Estimates for ideal, clean interfaces

Pm-3m HfRu(100) grown on P-4m2 AlGaAs2(112) [zincblende (110)] by ML-r2SCAN+rVV10 (remark: this method failed a lab check: work of separation) -> work of separation 3.3 J/m²